# Surrogate-model predictions for possibly hypothetical materials

Compound, Theory, ρ_mass [g/cm^3]
amorphous Y50As33Fe17 oxide, an ML model of a learned potential, 4.60